compound, symmetry, case, functional, median phonon group velocity (heat-carrying modes) [km s⁻¹]
TaLiCs2Se4, P-1, at 300 K, ML-r²SCAN+rVV10, 1.18
IrMoLaO6, P1, at 300 K, ML-DFT-r2SCAN, 2.6
NiVP2O8, P2_1/m, at 300 K, ML-r²SCAN+U, 3.6
AlScSe2, P-3, at 300 K, ML-r²SCAN+rVV10, 2.4
Zn5HgSe3S3, Pmm2, at 300 K, ML-DFT-r2SCAN, 1.9
Fe5HfSrO9, Cmcm, at 300 K, ML-r²SCAN+U, 2.6
ordered Cd0.5Zn0.5S, R3m, at 300 K, ML-r²SCAN+rVV10, 2.2
ordered LiAl3.75In1.25Se8, P2_1, at 300 K, ML-DFT-r2SCAN, 1.9
Ca4LuO(BO3)3, Cm, at 300 K, ML-DFT-r2SCAN, 2.7
Ti3Ca12Sb2P8O19, P2_1/c, at 300 K, ML-DFT-r2SCAN, 3.1
Li2Sr2AsPO, Cm, at 300 K, ML-DFT-r2SCAN, 2.7
GeCuP4O12, C2/c, at 300 K, ML-r²SCAN+U, 2.1
LiKSe, P4/nmm, at 300 K, ML-r²SCAN+rVV10, 2.1
SrBCl5, P212121, at 300 K, ML-DFT-r2SCAN, 1.6
LaK3Sb2O6, P-1, at 300 K, ML-r²SCAN+U, 2.1
B2O2S, P-3m1, at 300 K, ML-DFT-r2SCAN, 5.6
TlGdSe2, R-3m, at 300 K, ML-r²SCAN+rVV10, 1.6
NbFeSbO6, P4_2nm, at 300 K, ML-r²SCAN+U, 3.6
AgIn5S8, P21/m, at 300 K, ML-DFT-r2SCAN, 1.8
AgS2, P2_1/c, at 300 K, ML-r²SCAN+rVV10, 1.7
Zr3Li14Rb2O14, Immm, at 300 K, ML-DFT-r2SCAN, 3.3
CaYAgTeSe2, Cmcm, at 300 K, ML-r²SCAN+rVV10, 1.8
Mg4Nb2O9, P-3c1, at 300 K, ML-r²SCAN+U, 4.1
Bi2Ca2O2S3, C2/m, at 300 K, ML-DFT-r2SCAN, 2.0
Cu2Ca2S3, P6_3/mmc, at 300 K, ML-r²SCAN+rVV10, 2.8
Cr3GaCd2Se8, R-3m, at 300 K, ML-DFT-r2SCAN, 2.2
Cd2Sr2AsPO, Cm, at 300 K, ML-DFT-r2SCAN, 2.2
BaMg4TiO17Nb4, P42_12, at 300 K, ML-DFT-r2SCAN, 3.3
Mg4Gd2O9, P-3, at 300 K, ML-DFT-r2SCAN, 3.3
ZnSrP2H2O6, R3m, at 300 K, ML-DFT-r2SCAN, 2.6
K2Tl2P2S6, C2/m, at 300 K, ML-r²SCAN+rVV10, 1.4
Li5Mn7O16, P2/m, at 300 K, ML-r²SCAN+U, 4.1